| compound | symmetry | theory | remark | result |
|---|---|---|---|---|
| amorphous 60.1SiO<sub>2</sub>-25.9P<sub>2</sub>O<sub>5</sub>-14B<sub>2</sub>O<sub>3</sub> (mol%) | - | ML-r2SCAN with HSE06's shift | a learned potential made the glass; this method failed a lab check | predicted Tauc gap 7.71 eV |
| Ga<sub>3</sub>Ag<sub>3</sub>SnPt<sub>2</sub>S<sub>12</sub> | No. 8 | ML-r²SCAN | - | energy of formation -0.51 eV/atom |